Surrogate-model predictions

With ML-predicted r²SCAN+rVV10, we obtain for orthorhombic Nb2C(201)/zircon-type CaCrO4(110) (remark: this method failed a lab check: work of separation) a work of separation of 2.3 J/m².

Calculations on tetragonal CdGeAs2(100)/orthorhombic SrN6(001) with ML-predicted r²SCAN+rVV10 yield a work of separation of 0.7 J/m².